amorphous Al-La-O (cation ratio Al:La = 82:18) by ML-r2SCAN with HSE06's shift (remark: a learned potential made the glass; this method failed a lab check) => estimated E_Tauc 6.2 eV